Compound, Space group, Functional, Predicted band gap [eV]
trigonal Ba₈Nb₇O₂₄, No. 156, ML-hybrid DFT (HSE06), 0.04
orthorhombic Ca₃ZnS₄, No. 47, ML-DD-r²SCANH with spin-orbit coupling, 3.56